ML estimates for known or invented materials.

When PdCu6Zn5 (Cmmm) is calculated with ML-r²SCAN, the sunlight absorbed by an opaque piece is 19.9 %.
When Sc2Nb2C3 (C2/m) is calculated with ML-r²SCAN, the sunlight absorbed by an opaque piece is 51.7 %.
We ran ML-r²SCAN on LaY3Ga8Cu2Pt6 (Cmcm) and found that its sunlight absorbed by an opaque piece is 38.2 %.
We ran ML-r²SCAN on Hf2Ga3Ni (No. 65) and found that its sunlight absorbed by an opaque piece is 44.7 %.
When BaGa2Sn2 (P63/mcm) is calculated with ML-r²SCAN, the sunlight absorbed by an opaque piece is 40.3 %.
When LaCrN2 (No. 64) is calculated with ML-r²SCAN, the sunlight absorbed by an opaque piece is 61.7 %.
When La8Ge5Sb (I-4) is calculated with ML-r²SCAN, the sunlight absorbed by an opaque piece is 54.5 %.
We ran ML-r²SCAN on TaSi (No. 109) and found that its sunlight absorbed by an opaque piece is 45.7 %.
When Sc2SnNi5Si2 (No. 127) is calculated with ML-r²SCAN, the sunlight absorbed by an opaque piece is 45.6 %.
We ran ML-r²SCAN on V2Ir3Sn (No. 123) and found that its sunlight absorbed by an opaque piece is 39.2 %.
When CaBa2Ru3 (No. 123) is calculated with ML-r²SCAN, the sunlight absorbed by an opaque piece is 47.8 %.
We ran ML-r²SCAN+rVV10 on SrHfBi2 (No. 166) and found that its sunlight absorbed by an opaque piece is 56.7 %.
When LiLa7Ho35Ag14 (Cmmm) is calculated with ML-r²SCAN, the sunlight absorbed by an opaque piece is 40.1 %.
When YPt3B2 (No. 191) is calculated with ML-r²SCAN, the sunlight absorbed by an opaque piece is 41.6 %.
When HfNbOs2 (No. 123) is calculated with ML-r²SCAN, the sunlight absorbed by an opaque piece is 43.0 %.
When Ru7RhGe12 (No. 81) is calculated with ML-r²SCAN, the sunlight absorbed by an opaque piece is 53.7 %.
We ran ML-r²SCAN on MnPd2AgAl2 (No. 164) and found that its sunlight absorbed by an opaque piece is 33.1 %.
We ran ML-r²SCAN on ScRu2Ga6 (No. 191) and found that its sunlight absorbed by an opaque piece is 48.6 %.
When ThOsAlH2 (No. 194) is calculated with ML-r²SCAN, the sunlight absorbed by an opaque piece is 47.1 %.
We ran ML-r²SCAN on TaSbPbAl (No. 47) and found that its sunlight absorbed by an opaque piece is 42.3 %.
When Sr2Ir3PtGa4 (No. 115) is calculated with ML-r²SCAN, the sunlight absorbed by an opaque piece is 39.2 %.
When YScAs2 (No. 123) is calculated with ML-r²SCAN, the sunlight absorbed by an opaque piece is 59.9 %.
We ran ML-r²SCAN on Sc2Ni3CuP4 (No. 115) and found that its sunlight absorbed by an opaque piece is 45.8 %.
We ran ML-r²SCAN on Al21Fe7Si6Rh3 (Amm2) and found that its sunlight absorbed by an opaque piece is 48.0 %.
When Ag2CuB (No. 63) is calculated with ML-r²SCAN, the sunlight absorbed by an opaque piece is 33.2 %.
We ran ML-r²SCAN+rVV10 on Y2ScZrBi4 (No. 10) and found that its sunlight absorbed by an opaque piece is 55.5 %.
When Ca2Rh4Si3Sb (No. 115) is calculated with ML-r²SCAN, the sunlight absorbed by an opaque piece is 38.2 %.
We ran ML-r²SCAN on ScPd4Tl2 (R-3m) and found that its sunlight absorbed by an opaque piece is 38.7 %.
When La4SiTe3 (No. 139) is calculated with ML-r²SCAN+rVV10, the sunlight absorbed by an opaque piece is 63.7 %.
We ran ML-r²SCAN on Y2CoSn4 (No. 38) and found that its sunlight absorbed by an opaque piece is 46.0 %.
We ran ML-r²SCAN on CuAu4Ge (No. 12) and found that its sunlight absorbed by an opaque piece is 27.3 %.
When ScFe4Ag (No. 216) is calculated with ML-r²SCAN, the sunlight absorbed by an opaque piece is 37.3 %.